Properties predicted by machine learning for real and hypothetical materials.

[ML-DFT-r2SCAN] film of crystalline Rh3Ru on amorphous HfO2, with 7 interfacial O atoms per nm² (remark: a learned potential made the glass; this method failed a lab check): Φm,eff = 5.87 eV
[ML-DFT-r2SCAN] glassy (SiO2)0.758(MgO)0.232(Y2O3)0.01 (remark: a learned potential made the glass): ΔEf = -2.92 eV atom⁻¹
[ML-r2SCAN+rVV10] glassy Al0.78Y0.22O0.6N0.6 (remark: a learned potential made the glass): energy of formation = -2.36 eV atom⁻¹
[ML-DFT-r2SCAN] WPrBaKO6 (F-43m, cubic): αV/3 at 300 K = 8.6 ×10⁻⁶ K⁻¹
[ML-DFT-r2SCAN] Tb2AsSeS (Pm, monoclinic): shear elastic modulus = 44.4 GPa
[ML-r2SCAN+rVV10] YRb5O4 (Pmmn, orthorhombic): shear elastic modulus = 10.2 GPa
[ML-r2SCAN+D3] glassy Ge5As11Sb21Te63 (at.%) (remark: a learned potential made the glass): estimated bandgap without tail states = 0.94 eV
[ML-r2SCAN with HSE06 band edges] NiSi2 contact on GaN(000-1) (remark: this method failed a lab check): Ec − EF at the interface = 0.06 eV